Formula; Theory; Remark; Electron barrier [eV]
Ga2AsP channel with an a-Pr0.9Ti0.1O0.94N0.4 dielectric; ML-r²SCAN with hybrid band edges; "a learned potential made the glass; this method failed a lab check; 4f levels left out"; 0.75
GaN channel with an a-P0.9Ca0.1O2.35 dielectric; ML-r²SCAN with hybrid band edges; "a learned potential made the glass; this method failed a lab check"; 4.78
GaN channel with an a-Al0.6Zr0.4O1.46N0.16 dielectric; ML-r²SCAN with hybrid band edges; "a learned potential made the glass; this method failed a lab check"; 1.79
InAs channel with an a-Be0.8Hf0.2O1.2 dielectric; ML-r²SCAN with hybrid band edges; "a learned potential made the glass; this method failed a lab check"; 4.17
Ge channel with an a-B0.8Al0.2O1.5 dielectric; ML-r²SCAN with hybrid band edges; "a learned potential made the glass; this method failed a lab check"; 4.72
4H-SiC channel with an a-B0.9Ga0.1O1.5 dielectric; ML-r²SCAN with hybrid band edges; "a learned potential made the glass; this method failed a lab check"; 2.95
4H-SiC channel with an a-Nb0.8Si0.2O1.6 dielectric; ML-r²SCAN with hybrid band edges; "a learned potential made the glass; this method failed a lab check"; -0.19
InP channel with an a-Al0.7Zr0.3O1.65 dielectric; ML-r²SCAN with hybrid band edges; "a learned potential made the glass; this method failed a lab check"; 2.77
Si channel with an a-Si0.8La0.2O1.16P0.5 dielectric; ML-r²SCAN with hybrid band edges; "a learned potential made the glass; this method failed a lab check"; 2.15
SiGe channel with an a-AlSmO3 dielectric; ML-r²SCAN with hybrid band edges; "a learned potential made the glass; this method failed a lab check; 4f levels left out"; 2.25
amorphous Ta0.8Ti0.2O2.4 on SiGe; ML-r²SCAN with hybrid band edges; "a learned potential made the glass; this method failed a lab check"; 0.83
amorphous Ti0.9Zn0.1O1.9 on Ge; ML-r²SCAN with hybrid band edges; "a learned potential made the glass; this method failed a lab check"; 1.16
amorphous LaScS3 on GaN; ML-r²SCAN with hybrid band edges; "a learned potential made the glass; this method failed a lab check"; 1.06
WS2 monolayer channel with an a-Tm0.9La0.1O1.5 dielectric; ML-r²SCAN with hybrid band edges; "a learned potential made the glass; this method failed a lab check; 4f levels left out"; 3.04
amorphous Pr2Si2O7 on InGaSb2; ML-r²SCAN with hybrid band edges; "a learned potential made the glass; this method failed a lab check; 4f levels left out"; 3.52
GaN channel with an a-Lu0.8Hf0.2O0.97N0.42 dielectric; ML-r²SCAN with hybrid band edges; "a learned potential made the glass; this method failed a lab check"; 0.98